Provenance: each value below was estimated by a machine-learned model emulating the named method, and none was calculated or measured. Some random noise has been added.

What does estimated HSE06 give for the neutral complex binding energy of one Cr atom in an interstitial position immediately neighbouring substitutional Nb on the Si site in zircon, ZrSiO4? about 0.9 eV.
[estimated HSE06] The pairing energy (isolated neutral defects minus neutral pair, positive if bound) for a complex of an interstitial Li atom and a single Se atom replacing As at nearest-neighbour separation in zinc-blende GaAs is 0.3 eV.
The association energy (energy released on pairing, with all species neutral) obtained with estimated HSE06 for BeO with one N atom in place of a host O atom sitting right next to substitutional Ta on the Be site is 8.1 eV.
With the estimated HSE06 functional, the defect-pair binding energy for a single Cu atom replacing Al as a nearest neighbour of a single Al vacancy in θ-Al2O3 (remark: all defects neutral) works out to 1.42 eV.
We report the estimated HSE06 neutral-state binding energy for monoclinic HfO2 containing the As-on-Hf substitution and one Ru atom in an interstitial position as nearest neighbours as 2.5 eV.
Turning to substitutional Hf as a nearest neighbour of Zr substituting for C in diamond (remark: all defects neutral), the estimated HSE06 defect-pair binding energy amounts to 0.76 eV.
The estimated HSE06 result for the association energy (energy released on pairing, with all species neutral) of the Cr adatom and the Hf adatom side by side in monolayer MoSe2 is about 2.4 eV.
Estimated HSE06 | the Cl_O substitutional defect and an extra O atom between lattice sites on neighbouring sites in rock-salt MgO | neutral-pair binding energy (positive when the pair is more stable than its separate neutral parts) | about 3.3 eV
Turning to a defect pair in monolayer MoTe2 with one Zr atom adsorbed on the sheet next to substitutional Zr on the Te site, the estimated HSE06 pair binding energy (neutral charge states, negative if unbound) amounts to 1.2 eV.
For the first-neighbour pair formed by interstitial Fe and Cl substituting for O in Sc2O3, the binding energy (separated minus paired, all defects neutral) at the estimated HSE06 level of theory is -0.94 eV.
Note that the estimated HSE06 association energy (energy released on pairing, with all species neutral) for the Bi-on-Al substitution directly beside the Al monovacancy in rhombohedral LaAlO3 is 5.6 eV.
